Machine-learning estimates for materials that may not exist (not first-principles results):

At the ML-r²SCAN+U level, monoclinic Ca3 Cd1 O12 Po4 (space group P21/c, monoclinic) shows a shear-wave speed cs of 2.29 km/s. At the ML-r²SCAN level, CaY2PbGe (space group P4/mmm) shows a g(EF) of 0.199 per eV per atom.